film of RuPb on a-HfO2 by ML-r²SCAN (remark: a learned potential made the glass) => rigid work of separation 0.17 J m-2
crystalline HfTiN2 on amorphous ZrO2 with 2 O/nm² between them by ML-r²SCAN (remark: a learned potential made the glass) => rigid work of separation 4.27 J m-2
film of Mn3Al on a-SiO2 by ML-r²SCAN (remark: a learned potential made the glass) => rigid work of separation 0.84 J m-2
VZr on amorphous HfSiO4 by ML-r²SCAN (remark: a learned potential made the glass) => rigid work of separation 2.76 J m-2
film of crystalline TaWN2 on a-ZrO2, interfacial oxygen 7 nm⁻² by ML-r²SCAN (remark: a learned potential made the glass) => rigid work of separation 4.35 J m-2
film of Co3Si on a-SiO2 by ML-r²SCAN (remark: a learned potential made the glass) => rigid work of separation 0.65 J m-2
film of crystalline VWC2 on a-HfSiO4 by ML-r²SCAN (remark: a learned potential made the glass) => rigid work of separation 0.78 J m-2
film of La3Mo on a-SiO2 by ML-r²SCAN (remark: a learned potential made the glass) => rigid work of separation 2.59 J m-2